Estimated by a model fitted to DFT

ML-predicted DFT-HSE06 gives the Sb–Te complex (Sb<sub>Zr</sub>–Te<sub>O</sub>) in HfZrO<sub>4</sub> (Pc, no. 7) (ordered arrangement of the alloy atoms) an E<sub>b</sub> for Sb<sub>Zr</sub><sup>+</sup> + Te<sub>O</sub><sup>2+</sup> ⇌ (Sb<sub>Zr</sub>-Te<sub>O</sub>)<sup>3+</sup> (positive if bound) of 0.09 eV.
ML-DFT-HSE06 predicts that the As–Si complex (As<sub>O</sub>–Si<sub>N</sub>) in sinoite (Si<sub>2</sub>N<sub>2</sub>O) has an E<sub>b</sub> for As<sub>O</sub><sup>-</sup> + Si<sub>N</sub><sup>0</sup> ⇌ (As<sub>O</sub>-Si<sub>N</sub>)<sup>-</sup> (positive if bound) of 0.83 eV.
ML-predicted DFT-HSE06 gives the As–P complex (As<sub>Zr</sub>–P<sub>Zr</sub>) in monoclinic ZrO<sub>2</sub> (P2<sub>1</sub>/c, no. 14) an E<sub>b</sub> for As<sub>Zr</sub><sup>+</sup> + P<sub>Zr</sub><sup>+</sup> ⇌ (As<sub>Zr</sub>-P<sub>Zr</sub>)<sup>2+</sup> (positive if bound) of 0.65 eV.
ML-DFT-HSE06 predicts that the K–Li complex (K<sub>Ga</sub>–Li<sub>Zn</sub>) in InGaZnO<sub>4</sub> (P2/m, no. 10) (ordered arrangement of the alloy atoms) has an E<sub>b</sub> for neutral pair from neutral constituents (positive if bound) of 0.97 eV.
ML-estimated DFT-HSE06 predicts that the Ba–N complex (Ba<sub>Ga</sub>–N<sub>O</sub>) in monoclinic Ga<sub>2</sub>O<sub>3</sub> has an E<sub>b</sub> for Fermi energy at the conduction band edge (positive if bound) of -0.93 eV.
surrogate DFT-HSE06 predicts that the Mn–Na complex (Mn<sub>i</sub>–Na<sub>i</sub>) in AlN has an E<sub>b</sub> for Mn<sub>i</sub><sup>0</sup> + Na<sub>i</sub><sup>-</sup> ⇌ (Mn<sub>i</sub>-Na<sub>i</sub>)<sup>-</sup> (positive if bound) of 1.12 eV.
surrogate DFT-HSE06 predicts that the C–H complex (C<sub>Hf</sub>–H<sub>i</sub>) in HfSiO<sub>4</sub> (I4<sub>1</sub>/amd, no. 141) has an E<sub>b</sub> for C<sub>Hf</sub><sup>4-</sup> + H<sub>i</sub><sup>-</sup> ⇌ (C<sub>Hf</sub>-H<sub>i</sub>)<sup>5-</sup> (positive if bound) of 1.04 eV.
ML-estimated DFT-HSE06 gives the Si–Cr complex (Si<sub>Sb</sub>–Cr<sub>i</sub>) in GaSb an E<sub>b</sub> for Fermi energy at the valence band edge (positive if bound) of 0.67 eV.
estimated DFT-HSE06 gives the S–Cu complex (S<sub>As</sub>–Cu<sub>i</sub>) in GaAs an E<sub>b</sub> for S<sub>As</sub><sup>+</sup> + Cu<sub>i</sub><sup>+</sup> ⇌ (S<sub>As</sub>-Cu<sub>i</sub>)<sup>2+</sup> (positive if bound) of -0.3 eV.
ML-estimated DFT-HSE06 predicts that interstitial C next to interstitial Li in wurtzite ZnO (P63mc) has an E<sub>b</sub> for Fermi energy at mid-gap (positive if bound) of -0.14 eV.
ML-DFT-HSE06 gives interstitial Mn next to interstitial N in monoclinic HfO2 (P21/c) an E<sub>b</sub> for Mn<sub>i</sub><sup>2+</sup> + N<sub>i</sub><sup>-</sup> ⇌ (Mn<sub>i</sub>-N<sub>i</sub>)<sup>+</sup> (positive if bound) of 1.55 eV.
ML-predicted DFT-HSE06 predicts that the Mg–Si complex (Mg<sub>Ti</sub>–Si<sub>Ti</sub>) in anatase TiO<sub>2</sub> has an E<sub>b</sub> for neutral pair from neutral constituents (positive if bound) of 0.6 eV.
ML-DFT-HSE06 gives the Zn–vacancy complex (Zn<sub>In</sub>–V<sub>In</sub>) in bixbyite In<sub>2</sub>O<sub>3</sub> (Ia-3, no. 206) an E<sub>b</sub> for Fermi energy at the conduction band edge (positive if bound) of -0.97 eV.
surrogate DFT-HSE06 predicts that N on O's site next to P on Al's site in alpha-Al2O3 (R-3c) has an E<sub>b</sub> for neutral pair from neutral constituents (positive if bound) of 3.35 eV.
ML-estimated DFT-HSE06 gives Ag on Si's site next to Sr on Si's site in alpha-quartz SiO2 (P3221) an E<sub>b</sub> for Ag<sub>Si</sub><sup>0</sup> + Sr<sub>Si</sub><sup>+</sup> ⇌ (Ag<sub>Si</sub>-Sr<sub>Si</sub>)<sup>+</sup> (positive if bound) of 2.98 eV.
ML-estimated DFT-HSE06 predicts that the In–Co complex (In<sub>La</sub>–Co<sub>i</sub>) in rhombohedral perovskite LaAlO<sub>3</sub> has an E<sub>b</sub> for In<sub>La</sub><sup>0</sup> + Co<sub>i</sub><sup>2+</sup> ⇌ (In<sub>La</sub>-Co<sub>i</sub>)<sup>2+</sup> (positive if bound) of 0.5 eV.
ML-estimated DFT-HSE06 gives the Se–Zr complex (Se<sub>N</sub>–Zr<sub>Ga</sub>) in GaN an E<sub>b</sub> for neutral pair from neutral constituents (positive if bound) of -0.68 eV.
surrogate DFT-HSE06 gives the Zn–H complex (Zn<sub>Sr</sub>–H<sub>i</sub>) in tetragonal SrTiO<sub>3</sub> (I4/mcm, no. 140) an E<sub>b</sub> for Zn<sub>Sr</sub><sup>0</sup> + H<sub>i</sub><sup>+</sup> ⇌ (Zn<sub>Sr</sub>-H<sub>i</sub>)<sup>+</sup> (positive if bound) of 0.44 eV.
ML-predicted DFT-HSE06 predicts that the Pd–Fe complex (Pd<sub>Si</sub>–Fe<sub>i</sub>) in Si has an E<sub>b</sub> for Pd<sub>Si</sub><sup>-</sup> + Fe<sub>i</sub><sup>0</sup> ⇌ (Pd<sub>Si</sub>-Fe<sub>i</sub>)<sup>-</sup> (positive if bound) of 0.88 eV.
ML-predicted DFT-HSE06 predicts that the F–O complex (F<sub>As</sub>–O<sub>i</sub>) in cubic BAs has an E<sub>b</sub> for F<sub>As</sub><sup>2-</sup> + O<sub>i</sub><sup>0</sup> ⇌ (F<sub>As</sub>-O<sub>i</sub>)<sup>2-</sup> (positive if bound) of 1.46 eV.
estimated DFT-HSE06 gives the Ni–Ni complex (Ni<sub>W</sub>–Ni<sub>i</sub>) in 2H-WSe<sub>2</sub> (P6<sub>3</sub>/mmc, no. 194) an E<sub>b</sub> for Fermi energy at mid-gap (positive if bound) of 0.82 eV.
surrogate DFT-HSE06 gives Al on Sc's site next to Ga on Sc's site in cubic Sc2O3 (Ia-3) an E<sub>b</sub> for Fermi energy at mid-gap (positive if bound) of 0.15 eV.
estimated DFT-HSE06 gives the Li–Na complex (Li<sub>i</sub>–Na<sub>i</sub>) in ZnTe an E<sub>b</sub> for Li<sub>i</sub><sup>+</sup> + Na<sub>i</sub><sup>+</sup> ⇌ (Li<sub>i</sub>-Na<sub>i</sub>)<sup>2+</sup> (positive if bound) of -0.26 eV.
ML-DFT-HSE06 gives the Ni–Te complex (Ni<sub>In</sub>–Te<sub>As</sub>) in CuAu-I ordered InGaAs<sub>2</sub> (P-4m2, no. 115) (ordered arrangement of the alloy atoms) an E<sub>b</sub> for Ni<sub>In</sub><sup>-</sup> + Te<sub>As</sub><sup>+</sup> ⇌ (Ni<sub>In</sub>-Te<sub>As</sub>)<sup>0</sup> (positive if bound) of 0.46 eV.